Machine-learning estimates, not calculations

## P63/mmc Be(0001) on C2/m Nb6C5(11-1)
ML-predicted r²SCAN+rVV10 results
work of separation: 3.29 J/m²

## Ti<sub>5</sub>Si<sub>3</sub>(10-11)/Ho(10-10) junction
ML-predicted r²SCAN+rVV10 results
work of separation: 3.03 J/m²

## MnPd(001)/CaSe(100) junction
ML-predicted r²SCAN+rVV10 results
remark: this method failed a lab check: work of separation
work of separation: 1.25 J/m²

## Pm-3n Cr3Si(100) on Im-3m Ta(100)
ML-predicted r²SCAN+rVV10 results
work of separation: 4.93 J/m²

## Nb<sub>4</sub>N<sub>5</sub>(100)/AgYTe<sub>2</sub>(101) junction
ML-predicted r²SCAN+rVV10 results
remark: this method failed a lab check: work of separation
work of separation: 1.45 J/m²

## V(110) on TiSi(110) (FeB structure)
ML-predicted r²SCAN+rVV10 results
remark: this method has passed no lab check, and failed one on pairs that react
work of separation: 4.12 J/m²

## Pm-3m FeRh(100) on Fd-3m YRh2(100)
ML-predicted r²SCAN+rVV10 results
work of separation: 3.99 J/m²

## Ta(111)/ThO<sub>2</sub>(111) junction
ML-predicted r²SCAN+rVV10 results
remark: this method failed a lab check: work of separation
work of separation: 1.88 J/m²

## V<sub>3</sub>Ge(100)/Nb<sub>2</sub>Se(001) junction
ML-predicted r²SCAN+rVV10 results
work of separation: 2.2 J/m²

## TiH<sub>2</sub>(101)/NdSF(001) junction
ML-predicted r²SCAN+rVV10 results
remark: this method failed a lab check: work of separation
work of separation: 0.98 J/m²

## AlB<sub>2</sub>(10-11)/GeS(100) junction
ML-predicted r²SCAN+rVV10 results
remark: this method failed a lab check: work of separation
work of separation: 0.64 J/m²

## YH<sub>2</sub>(111)/Cu<sub>3</sub>TaS<sub>4</sub>(110) junction
ML-predicted r²SCAN+rVV10 results
remark: this method failed a lab check: work of separation
work of separation: 1.02 J/m²

## HoRh(100)/BaTiF<sub>6</sub>(01-12) junction
ML-predicted r²SCAN+rVV10 results
remark: this method failed a lab check: work of separation
work of separation: 1.48 J/m²

## YMg(110)/ScB<sub>12</sub>(111) junction
ML-predicted r²SCAN+rVV10 results
work of separation: 4.7 J/m²

## BaSnO<sub>3</sub>(100)/InGaSb<sub>2</sub>(001) [zincblende (100)] junction
ML-predicted r²SCAN+rVV10 results
work of separation: 1.2 J/m²

## HfRu(100)/V<sub>3</sub>Sb(100) junction
ML-predicted r²SCAN+rVV10 results
work of separation: 4.51 J/m²